Estimates for ideal, clean interfaces

When Pm-3n Nb3Au(111) on Fm-3m SrF2(111) is calculated with ML-predicted r2SCAN+rVV10 (remark: this method failed a lab check: work of separation), the work of separation is 1.53 J m⁻².

When Fm-3m vanadium nitride (100) on P6_3/mmc titanium(10-10) is calculated with ML-predicted r2SCAN+rVV10, the work of separation is 4.63 J m⁻².

We ran ML-predicted r2SCAN+rVV10 on Pm-3m ZrRh3(100) on Fm-3m Th(100) and found that its work of separation is 4.63 J m⁻².

We ran ML-predicted r2SCAN+rVV10 on Pm-3m trinickel silicide (110) on P-3m1 palladium ditelluride (0001) and found that its work of separation is 2.64 J m⁻².

When P6_3/mmc Zr3Al3C5(0001) on I4/mcm ditantalum boride (001) is calculated with ML-predicted r2SCAN+rVV10, the work of separation is 3.14 J m⁻².

When P63/mmc Pt2Si3(0001) on P63/mmc BN(0001) is calculated with ML-predicted r2SCAN+rVV10 (remark: this method failed a lab check: work of separation), the work of separation is 0.47 J m⁻².

We ran ML-predicted r2SCAN+rVV10 on I4/mmm K2MgH4(001) on I-42m Cu2ZnGeSe4(001) and found that its work of separation is 0.79 J m⁻².

When P63/mmc Tc(10-10) on R-3m RbLuSe2(0001) is calculated with ML-predicted r2SCAN+rVV10 (remark: this method failed a lab check: work of separation), the work of separation is 0.41 J m⁻².

When I4/mmm indium(001) on P2_1/c tantalum oxynitride (100) is calculated with ML-predicted r2SCAN+rVV10 (remark: this method failed a lab check: work of separation), the work of separation is 0.73 J m⁻².

When Fm-3m Fe3Si(110) on F-43m SiGe(110) is calculated with ML-predicted r2SCAN+rVV10 (remark: this method failed a lab check: work of separation), the work of separation is 2.74 J m⁻².

When P-4m2 AlInP2(100) [zincblende (110)] on P4/nmm CaHCl(001) is calculated with ML-predicted r2SCAN+rVV10, the work of separation is 0.3 J m⁻².

When P-6m2 niobium nitride (10-10) on Pnma cesium sulfide (101) is calculated with ML-predicted r2SCAN+rVV10 (remark: this method failed a lab check: work of separation), the work of separation is 0.56 J m⁻².

When I4/mmm NbPd3(101) on Fm-3m cobalt disilicide (110) is calculated with ML-predicted r2SCAN+rVV10, the work of separation is 3.84 J m⁻².

When P2_1/m hafnium tritelluride (001) on Fm-3m Co2MnAl(100) is calculated with ML-predicted r2SCAN+rVV10, the work of separation is 1.81 J m⁻².

We ran ML-predicted r2SCAN+rVV10 on Im-3m potassium(100) on P6/mmm scandium diboride (0001) and found that its work of separation is 1.72 J m⁻².

We ran ML-predicted r2SCAN+rVV10 on the aluminum(001)/divanadium carbide (111) interface (remark: this method has passed no lab check, and failed one on pairs that react) and found that its work of separation is 3.37 J m⁻².